Estimates, from a fitted model

For each compound: ML-estimated band gap [eV]; ML-estimated temperature of fusion [K]; ML-estimated Young modulus [GPa]
Mg0.5Zn0.5CuP2O7 is 3.17 1300 125
cesium rubidium lanthanum telluride Cs0.08Rb0.92LaTe2 is 2.55 1500 37.0
Pr3MoO6I3 is 2.28 1600 69
Sr2YSbO6 is 4.14 2500 187
BN0.9S0.1 is 5.19 1600 231
cubic potassium cesium chloride K0.94Cs0.06Cl [Fm-3m, No. 225] is 8.33 1000 22.4
Cu1.8Ag0.2ZnSnSe4 is 1.00 1100 64
dysprosium nickel indium sulfide Dy3NiInS7 is 1.61 1600 86
MgTi4H6O6 is 1.22 1300 153
barium cerium zirconium oxide Ba3CeZr4O12 is 3.62 2500 203
CsInSi2S6 is 3.19 1100 34.0
Y2HgSe4 is 1.30 1600 53
zinc bismuth oxide ZnBi2O4 is 2.55 1100 74
Eu2S4Zn is 1.96 1600 70
cesium cadmium gallium selenide CsCd4Ga5Se12 is 2.28 1200 43.9
calcium lutetium selenide CaLu2Se4 is 2.38 1800 69